Estimated by a model fitted to DFT

When a cubic LaPd$_{3}$(100)/tetragonal Ti$_{4}$O$_{5}$(001) stack is calculated with ML-estimated r2SCAN+rVV10, the ideal work of separation is 2.5 J/m².
We ran ML-estimated r2SCAN+rVV10 on a tetragonal ZrH$_{2}$(112)/monoclinic HfO$_{2}$(10$\bar{1}$) stack (remark: this method failed a lab check: work of separation) and found that its ideal work of separation is 2.4 J/m².
We ran ML-estimated r2SCAN+rVV10 on an orthorhombic Nb$_{2}$B$_{3}$(010)/tetragonal MnF$_{2}$(100) stack (remark: this method failed a lab check: work of separation) and found that its ideal work of separation is 1.8 J/m².
We ran ML-estimated r2SCAN+rVV10 on a fcc Pd(111)/cubic Fe(110) stack and found that its ideal work of separation is 4.4 J/m².